Surrogate-model predictions

| crystal | space group | system | theory | remark | result |
|---|---|---|---|---|---|
| zinc-blende Si0.5Ge0.5 | - | Ni–O defect pair (Ni_Si–O_i), an ordered alloy | ML-predicted DFT-HSE06 | shallow levels aren't counted | (2-/1-) defect level above the top of the valence band 0.95 eV |
| rhombohedral LaAlO3 | R-3c | C on O's site next to W on La's site | surrogate DFT-HSE06 | shallow levels aren't counted | (5+/7+) defect level above the top of the valence band 1.76 eV |
| 4H-SiC | - | La–vacancy defect pair (LaSi–VSi) | surrogate DFT-HSE06 | shallow levels aren't counted | (1-/0) defect level above the top of the valence band 1.41 eV |
| baddeleyite-type HfO2 | - | Na–F defect pair (Na_Hf–F_i) | ML-estimated DFT-HSE06 | shallow levels aren't counted | (2-/1-) defect level above the top of the valence band 1.26 eV |
| α-quartz SiO2 | P3_221, #154 | F–Be defect pair (F_O–Be_i) | ML-estimated DFT-HSE06 | shallow levels aren't counted | (1-/1+) defect level above the top of the valence band 6.55 eV |
| rutile GeO2 | - | Cl–Cu defect pair (Cl_i–Cu_i) | surrogate DFT-HSE06 | shallow levels aren't counted | (2+/3+) defect level above the top of the valence band 1.33 eV |
| alpha-GaN | - | As–Te defect pair (AsN–TeN) | ML-predicted DFT-HSE06 | shallow levels aren't counted | (2+/3+) defect level above the top of the valence band 0.53 eV |
| corundum (Al2O3) | - | Re–Zr defect pair (ReAl–ZrAl) | ML-DFT-HSE06 | shallow levels aren't counted | (1-/0) defect level above the top of the valence band 6.24 eV |
| monoclinic ZrO2 | - | Mg–Sb defect pair (MgZr–SbZr) | estimated DFT-HSE06 | shallow levels aren't counted | (3-/1-) defect level above the top of the valence band 3.89 eV |
| bixbyite Sc2O3 | - | B–Na defect pair (B_Sc–Na_i) | ML-estimated DFT-HSE06 | shallow levels aren't counted | (3-/2-) defect level above the top of the valence band 5.68 eV |
| 2H-WSe2 | P63/mmc | Li on W's site next to interstitial N | estimated DFT-HSE06 | shallow levels aren't counted | (1-/0) defect level above the top of the valence band 0.59 eV |
| rutile TiO2 | P4_2/mnm, #136 | Be–Cr defect pair (Be_Ti–Cr_i) | estimated DFT-HSE06 | shallow levels aren't counted | (1+/2+) defect level above the top of the valence band 0.59 eV |
| h-BN | P6_3/mmc, #194 | Al–La defect pair (AlB–LaB) | ML-predicted DFT-HSE06 | shallow levels aren't counted | (1+/2+) defect level above the top of the valence band 0.58 eV |
| beta-Ga2O3 | C2/m, #12 | C–Mo defect pair (CO–MoGa) | surrogate DFT-HSE06 | shallow levels aren't counted | (3+/4+) defect level above the top of the valence band 1.63 eV |
| HfSiO4 | I41/amd | Mn on Si's site next to Sr on Hf's site | surrogate DFT-HSE06 | shallow levels aren't counted | (2-/1-) defect level above the top of the valence band 2.63 eV |
| wurtzite AlN | - | In–N defect pair (In_Al–N_i) | ML-DFT-HSE06 | shallow levels aren't counted | (2+/3+) defect level above the top of the valence band 0.12 eV |
| cubic ZnS | - | Mg–Be defect pair (Mg_Zn–Be_i) | estimated DFT-HSE06 | shallow levels aren't counted | (0/2+) defect level above the top of the valence band 2.49 eV |
| cubic diamond (C) | - | vacancy–N defect pair (Va_C–N_i) | ML-DFT-HSE06 | shallow levels aren't counted | (1-/0) defect level above the top of the valence band 2.64 eV |
| diamond cubic Si | Fd-3m, #227 | Bi–Pd defect pair (BiSi–PdSi) | ML-estimated DFT-HSE06 | shallow levels aren't counted | (0/1+) defect level above the top of the valence band 0.5 eV |
| β-Si3N4 | - | Mn–Be defect pair (Mn_Si–Be_i) | estimated DFT-HSE06 | shallow levels aren't counted | (2-/0) defect level above the top of the valence band 4.81 eV |
| ZnTe | F-43m, #216 | Nb–Cu defect pair (Nb_Zn–Cu_i) | estimated DFT-HSE06 | shallow levels aren't counted | (0/1+) defect level above the top of the valence band 1.41 eV |
| wurtzite ZnO | P63mc | Fe on Zn's site next to Sn on Zn's site | ML-estimated DFT-HSE06 | shallow levels aren't counted | (1+/2+) defect level above the top of the valence band 2.33 eV |
| bixbyite In2O3 | Ia-3, #206 | Ca–Se defect pair (CaIn–SeO) | surrogate DFT-HSE06 | shallow levels aren't counted | (1+/3+) defect level above the top of the valence band 1.23 eV |
| cubic GaAs | - | Al–Cu defect pair (AlGa–CuGa) | ML-predicted DFT-HSE06 | shallow levels aren't counted | (1-/0) defect level above the top of the valence band 0.16 eV |